Machine-learning estimates (not simulated directly).

[ML-HSE06] antarcticite (CaCl2·6H2O), (10-10) face, from the bulk band edges: ionization energy = 7.86 eV
[ML-r2SCAN+rVV10 with HSE06 band edges] CuAlO2(01−12) (delafossite structure)–Pb(001) interface: electron barrier = 1.44 eV
[ML-r2SCAN+rVV10] amorphous In41Sn32Ga27 oxide (remark: a learned potential made the glass): formation energy = -1.83 eV/atom
[ML-r²SCAN] Fe-Nb-Si metallic glass (19 at.% Nb and 14 at.% Si, balance Fe) (remark: a learned potential made the glass; the modulus is about 15% above a fully relaxed glass's): Young's modulus = 152 GPa
[ML-r²SCAN] Al16Nb7V [Cmmm]: estimated band gap = 0.00 eV
[ML-r2SCAN, quasi-harmonic to first order] Ir2PdTi4 [R-3m]: mean linear thermal expansion at 300 K by r2SCAN = 8.1 10⁻⁶/K
[ML-HSE06] InP (21-30) surface [P63mc], from the bulk band edges: ionization energy = 5.53 eV
[ML-HSE06 + SOC] Cd0.4375Mg0.5625S0.4375Se0.5625/InxAl1−xAs (x = 0.5625) heterojunction, coherently strained to (001)-oriented GaSb (remark: this method failed a lab check): hole barrier from the first layer into the second = -1.29 eV
[ML-r²SCAN] Cu2RbTaTe4 [Ama2]: mean lattice thermal conductivity with one isotope of each element at 300 K by the Boltzmann equation in r2SCAN = 0.49 W/(m K)
[ML-r²SCAN] C4H6O6 [P21/m]: static dielectric constant = 4.32
[ML-r2SCAN+rVV10] Na2Mg(H2P2O7)2·4H2O [P21/m]: mean electron effective mass = 0.53 m_e
[ML-r²SCAN] AgLaMgP2 [I-4]: electronic permittivity = 12.0
[ML-r2SCAN+rVV10 with HSE06 band edges] R-3m CuAlO2(01-12) on I-42d CuGaSe2(101): valence offset (film less substrate) = -0.88 eV
[ML-r2SCAN+rVV10 with HSE06 band edges] monolayer MoSSe (Se side down) on Pb(111) (remark: this method failed a lab check): electron barrier = 0.60 eV
[ML-r2SCAN+rVV10] amorphous As32Sb31Se37 (remark: a learned potential made the glass): density = 5.19 g/cm³
[ML-r²SCAN] ScPd contact on GaAs(001): interface energy = 0.07 J/m²
[ML-r2SCAN+rVV10] GeLi4O6Pd [C2]: bulk modulus = 126 GPa
[ML-r²SCAN] MgAgAs [F-43m], (110) surface: surface energy = 0.63 J/m2
[ML-r2SCAN+rVV10] Pb2Si2O7 [C2], (001) surface: ionization energy = 6.59 eV
[ML-r²SCAN] HfNi6Si4 [P-6m2]: plasma frequency = 3.18 eV
[ML-r²SCAN] a-HfO2/PtW interface (remark: a learned potential made the glass; this method failed a lab check): effective work function = 4.39 eV
[ML-r2SCAN+rVV10] Ni2B(101) (CuAl2 structure)–Sb(0001) interface (remark: this method failed a lab check): work of separation = 2.01 J/m²
[ML-r²SCAN] Mo4PdV [C2/m]: shear modulus = 94 GPa
[ML-r²SCAN] AlLu2Pd (210) surface [Fm-3m]: surface energy = 1.38 J/m2